Predictions of a model fitted to DFT for known or invented materials.

According to ML-r²SCAN with HSE06's shift, glassy Hf0.54Zr0.3Zn0.16Ox (remark: a learned potential made the glass; this method failed a lab check) has an index of refraction (n) for 633 nm light of 2.114.
At the ML-r²SCAN with HSE06's shift level, glassy Al0.64Sr0.19W0.17Ox (remark: a learned potential made the glass; this method failed a lab check) shows an index of refraction (n) for 633 nm light of 1.738.
At the ML-r²SCAN with HSE06's shift level, amorphous Si75Y15Al10 oxynitride with 19% N (remark: a learned potential made the glass; this method failed a lab check) shows an index of refraction (n) for 633 nm light of 1.683.
According to ML-r²SCAN with HSE06's shift, glassy Zn0.41Si0.3W0.2Zr0.09Ox (remark: a learned potential made the glass; this method failed a lab check) has an index of refraction (n) for 633 nm light of 1.813.
According to ML-r²SCAN with HSE06's shift, amorphous As81Hf19 oxide (remark: a learned potential made the glass; this method failed a lab check) has an index of refraction (n) for 633 nm light of 1.806.
At the ML-r²SCAN with HSE06's shift level, glassy HfSiBaOx (Hf:Si:Ba = 81:13:6) (remark: a learned potential made the glass; this method failed a lab check) shows an index of refraction (n) for 633 nm light of 1.987.
According to ML-r²SCAN with HSE06's shift, glassy Hf0.68Zr0.19Sr0.13Ox (remark: a learned potential made the glass; this method failed a lab check) has an index of refraction (n) for 633 nm light of 2.053.
At the ML-r²SCAN with HSE06's shift level, glassy Zn0.54Ta0.46Ox (remark: a learned potential made the glass; this method failed a lab check) shows an index of refraction (n) for 633 nm light of 2.051.
At the ML-r²SCAN with HSE06's shift level, amorphous In57Mg22Ni14Zn7 oxide (remark: a learned potential made the glass; this method failed a lab check) shows an index of refraction (n) for 633 nm light of 2.059.
At the ML-r²SCAN with HSE06's shift level, glassy silicon-carbon (86 at.% Si and 14 at.% C, ρ = 2.428 g/cm³) (remark: a learned potential made the glass; this method failed a lab check) shows an index of refraction (n) for 633 nm light of 4.03.
According to ML-r²SCAN with HSE06's shift, glassy Al0.53Zr0.41Ti0.06Ox (remark: a learned potential made the glass; this method failed a lab check) has an index of refraction (n) for 633 nm light of 1.963.
At the ML-r²SCAN with HSE06's shift level, amorphous Cr64Ni36 oxide (remark: a learned potential made the glass; this method failed a lab check) shows an index of refraction (n) for 633 nm light of 2.021.
At the ML-r²SCAN with HSE06's shift level, glassy Ge0.7Al0.3Ox (remark: a learned potential made the glass; this method failed a lab check) shows an index of refraction (n) for 633 nm light of 1.670.
According to ML-r²SCAN with HSE06's shift, glassy Al-Si-O-N (cation ratio Al:Si = 75:25, N/(N+O) = 0.07) (remark: a learned potential made the glass; this method failed a lab check) has an index of refraction (n) for 633 nm light of 1.664.
At the ML-r²SCAN with HSE06's shift level, glassy Zr0.53La0.26Hf0.15Si0.06Ox (remark: a learned potential made the glass; this method failed a lab check) shows an index of refraction (n) for 633 nm light of 2.096.
At the ML-r²SCAN with HSE06's shift level, glassy titanium zirconium oxide (Zr/(Ti+Zr) = 0.42) (remark: a learned potential made the glass; this method failed a lab check) shows an index of refraction (n) for 633 nm light of 2.330.
According to ML-r²SCAN with HSE06's shift, glassy zinc tin indium oxide (Zn0.44Sn0.33In0.23O1.445) (remark: a learned potential made the glass; this method failed a lab check) has an index of refraction (n) for 633 nm light of 2.098.
According to ML-r²SCAN with HSE06's shift, amorphous Si34La27B23Bi16 oxide (remark: a learned potential made the glass; this method failed a lab check) has an index of refraction (n) for 633 nm light of 1.845.
According to ML-r²SCAN with HSE06's shift, glassy Sr0.51Ta0.49Ox (remark: a learned potential made the glass; this method failed a lab check) has an index of refraction (n) for 633 nm light of 1.889.
According to ML-r²SCAN with HSE06's shift, glassy SiMgGeOx (Si:Mg:Ge = 78:11:11) (remark: a learned potential made the glass; this method failed a lab check) has an index of refraction (n) for 633 nm light of 1.503.
At the ML-r²SCAN with HSE06's shift level, amorphous Ta74Ti26 oxide (remark: a learned potential made the glass; this method failed a lab check) shows an index of refraction (n) for 633 nm light of 2.177.
According to ML-r²SCAN with HSE06's shift, glassy B0.46Al0.24Si0.19P0.11Ox (remark: a learned potential made the glass; this method failed a lab check) has an index of refraction (n) for 633 nm light of 1.490.
At the ML-r²SCAN with HSE06's shift level, glassy In0.62Ge0.23Al0.11Sn0.04Ox (remark: a learned potential made the glass; this method failed a lab check) shows an index of refraction (n) for 633 nm light of 1.987.
At the ML-r²SCAN with HSE06's shift level, glassy silicon-carbon-nitrogen (37 at.% Si, 14 at.% C and 49 at.% N, ρ = 2.972 g/cm³) (remark: a learned potential made the glass; this method failed a lab check) shows an index of refraction (n) for 633 nm light of 2.193.